Source of all values: a machine-learned model estimating the named method's output, not calculations or measurements. Some random noise has been added.

Note that the ML-predicted HSE06 neutral-pair binding energy for the Sc_i defect adjacent to a single Pd atom replacing Si in silicon is 2.2 eV.
The short answer is that the ML-predicted HSE06 pair stabilization energy (energy saved by combining two neutral defects into a neutral complex) for the first-neighbour pair formed by Pt at an interstitial site and Zn on a host lattice site in Ge (Fd-3m) is 1.25 eV.
Modelling germanium containing substitutional Cr on the Ge site and the W-on-Ge substitution as nearest neighbours with ML-predicted HSE06, one finds that the defect-pair binding energy (all species neutral, positive for attraction) is 1.5 eV.
With exchange and correlation described by ML-predicted HSE06, the neutral binding energy (referenced to the two isolated neutral defects, positive if pairing is favoured) for one Mn atom in an interstitial position in the first coordination shell of the Zr interstitial in germanium is about 1.86 eV.
ML-predicted HSE06 | the O_i defect bound to a vacant site bordered by four Sb in substitutional positions in germanium | interstitial binding energy (relative to the existing neutral cluster and a distant neutral interstitial, positive if bound) | about 0.5 eV
We consider one Pd atom in place of a host Ge atom adjacent to Cu at an interstitial site in Ge (Fd-3m), for which the ML-predicted HSE06 defect-pair binding energy (all species neutral, positive for attraction) is 1.25 eV.
For the neutral complex binding energy for a single Ru atom replacing Si as a nearest neighbour of substitutional Al on the Si site in Si (Fd-3m), the ML-predicted HSE06 value is 0.0 eV.
We report the ML-predicted HSE06 total association energy (energy released when the vacancy and all dopants come together, all species neutral) for a single C2N2V defect in silicon as 6.27 eV.
Evaluating the pair binding strength (energy by which the neutral pair lies below its separate neutral constituents) for the first-neighbour pair formed by an interstitial C atom and an interstitial Zn atom in germanium with ML-predicted HSE06 gives 1.92 eV.
Within ML-predicted HSE06, the pairwise binding energy for a complex of vanadium substituting for Si and an interstitial Zr atom at nearest-neighbour separation in SiGe (F-43m) (remark: all defects neutral) comes to 1.6 eV.
For substitutional Y on the Si site with Cr occupying one Ge site as its nearest neighbour in SiGe (F-43m), the pairing energy (isolated neutral defects minus neutral pair, positive if bound) expected from ML-predicted HSE06 is about 1.9 eV.
The ML-predicted HSE06 result for the binding energy (separated minus paired, all defects neutral) of the Sc-on-Ge substitution next to Ba substituting for Ge in SiGe (F-43m) is about 1.88 eV.
The ML-predicted HSE06 result for the binding energy (cost of moving the two defects far apart, all species neutral) of F substituting for Si adjacent to Br occupying one Si site in silicon is 2.68 eV.
In the case of Ta on the Ge sublattice in the first coordination shell of one Be atom in place of a host Ge atom in SiGe, the binding energy (separated minus paired, all defects neutral) from ML-predicted HSE06 is 1.2 eV.
